In place of calculations or measurements, all entries below give a machine-learned model's estimate of what the named method would yield. Some random noise has been added.

The value we adopt for the surrogate HSE06 defect-pair binding energy of Bi at a site normally held by Se and a single Al adatom on neighbouring sites in monolayer WSe2 (remark: all defects neutral) is 1.13 eV.
Density functional theory with surrogate r2SCAN+rVV10 puts the relaxed work of separation for Mo(110) deposited over an amount of F equivalent to 0.78 ML on LaScO3(010) (orthorhombic perovskite structure) (remark: this method failed a lab check: a work of adhesion's change between two substrates) at 1.82 J/m2.
Note that the surrogate HSE06 overall binding energy for the Al3BV cluster in germanium (remark: all defects neutral) is 0.9 eV.
The surrogate HSE06 data give the interstitial-to-cluster binding energy for an extra Ni atom between lattice sites held at a complex of one vacancy and four C on adjoining lattice sites in silicon (remark: all defects neutral) as 1.0 eV.
In this work, the complex binding energy (sum of the two neutral formation energies minus that of the neutral pair) for a pair of adjacent defects in SiGe, ordered as zinc blende (the real alloy is random) comprising As substituting for Si and Sb occupying one Si site at the surrogate HSE06 level is about 0.4 eV.
System: a single Sc atom replacing Ge and Co at a site normally held by Ge in adjacent positions in the SiGe, ordered as zinc blende (the real alloy is random) lattice; functional: surrogate HSE06; pair binding energy (energy of the isolated neutral defects minus that of the neutral pair): 0.7 eV.
Property: best-site segregation energy (interface minus semiconductor interior); system: Mg on the Ge sublattice where Ag meets Ge(001) (remark: an idealized interface); surrogate r2SCAN value: about -1.36 eV.
Density functional theory with surrogate HSE06 puts the complex binding energy (sum of the two neutral formation energies minus that of the neutral pair) for a single Pd interstitial next to one Pd atom in an interstitial position in SiGe, ordered as zinc blende (the real alloy is random) at 0.9 eV.
Note on the Ni interstitial paired with interstitial Cr at nearest-neighbour distance in zinc-blende InP: pair binding energy (neutral charge states, negative if unbound) with surrogate HSE06 is 1.46 eV.
The surrogate r2SCAN number for the segregation energy per dopant atom of Ir (fcc) on Si(110) with the Ta_i defect at the interface (remark: an idealized interface) is -2.6 eV.
Surrogate HSE06 | Na at an interstitial site in the first coordination shell of the Cd_Si substitutional defect in SiGe, ordered as zinc blende (the real alloy is random) | association energy (energy released on pairing, with all species neutral) | 1.7 eV
The binding energy (separated minus paired, all defects neutral) for the Pd_Si substitutional defect paired with S at a site normally held by Si at nearest-neighbour distance in SiGe (F-43m), according to surrogate HSE06, is 1.39 eV.
Note on a layer of Au(001) on a substrate of C-ended tungsten carbide-type WC(0001) with F at an areal density of 10.3 nm^-2 sandwiched between them (remark: not checked against measurements): relaxed separation work (lower of the values for leaving the impurity on the film or on the substrate) with surrogate r2SCAN is 0.2 J/m2.
